Machine-learning estimates, not calculations

Compound & Functional & Remark & Ideal work of separation (W$_{sep}$) [J m-2] \\
\hline
film of Mo$_{2}$N(001) on PbS(100) & ML-r2SCAN+rVV10 & this method failed a lab check: work of separation & 1.54 \\